tetragonal MnMoSe (P4/nmm) by ML-r2SCAN+rVV10 → cohesive energy 4.44 eV per atom
YPaC2 (R-3m) by ML-r2SCAN meta-GGA → cohesive energy 7.02 eV per atom
tetragonal SrCaGa₂P₂ (P4mm) by ML-r2SCAN meta-GGA → cohesive energy 3.63 eV per atom
monoclinic Ba₂Mg₂Ge₃Pd₉Au (C2) by ML-r2SCAN meta-GGA → cohesive energy 4.10 eV per atom
tetragonal YTiTaIr₂ (I4̄m2) by ML-r2SCAN meta-GGA → cohesive energy 6.97 eV per atom
monoclinic RaSc₂Te₄ (P2/m) by ML-r2SCAN meta-GGA → cohesive energy 4.24 eV per atom
monoclinic C₁₄H₁₄CdN₂O₅Ca₂ (C2/c) by ML-r2SCAN+rVV10 → cohesive energy 5.06 eV per atom
Sr7Y5Hf4O24 (P1) by ML-r2SCAN meta-GGA → cohesive energy 6.63 eV per atom
cubic Cs₂KNdI₆ (Fm3̄m) by ML-r2SCAN+rVV10 → cohesive energy 3.25 eV per atom
BaBe3Bi2 (P6/mmm) by ML-r2SCAN+rVV10 → cohesive energy 3.20 eV per atom
hexagonal BaH₆F₈ (P6̄2c) by ML-r2SCAN meta-GGA → cohesive energy 3.74 eV per atom
MnBeC (P63/mmc) by ML-r2SCAN meta-GGA → cohesive energy 4.88 eV per atom
YSiBr (P-3m1) by ML-r2SCAN meta-GGA → cohesive energy 4.82 eV per atom
Zr3Se3S (Cm) by ML-r2SCAN+rVV10 → cohesive energy 5.80 eV per atom
rhombohedral BaRePO₇ (R3̄) by ML-r2SCAN meta-GGA → cohesive energy 5.71 eV per atom
tetragonal Cu₂Ni₅Ru₃S₂₀ (P4/mmm) by ML-r2SCAN meta-GGA → cohesive energy 4.08 eV per atom